Properties predicted by machine learning for possibly hypothetical materials.

* MgZnSe2 in Pmc21: ML-HSE06 optical anisotropy Δn 0.030
* MgAg2MnV2O8 in P21/c, monoclinic: ML-r2SCAN+U and HSE06 optical anisotropy Δn 0.056
* Ag2ZnSiTeSe3 in Cm, monoclinic: ML-r2SCAN optical anisotropy Δn 0.112
* KTl(BH4)2 in R-3m, rhombohedral: ML-HSE06 optical anisotropy Δn 0.016
* InGeNbO6 in P42nm, tetragonal: ML-r2SCAN optical anisotropy Δn 0.135
* RbErO2 in R-3m, rhombohedral: ML-HSE06 optical anisotropy Δn 0.085
* Ag2Ga2SeS3 in C2: ML-HSE06 optical anisotropy Δn 0.060
* Sr3AlO4F in P-43m, cubic: ML-r2SCAN, of the electrons alone, at long wavelengths optical anisotropy Δn 0.000
* Ca5S3O14 in Cmce: ML-HSE06 optical anisotropy Δn 0.014
* YSm3S6 in P21/m, monoclinic: ML-r2SCAN optical anisotropy Δn 0.042
* Rb3ReGe2SeO11 in P-1, triclinic: ML-r2SCANh, of the electrons alone, at long wavelengths optical anisotropy Δn 0.127
* BaIn2As2O7 in R32, rhombohedral: ML-HSE06 optical anisotropy Δn 0.080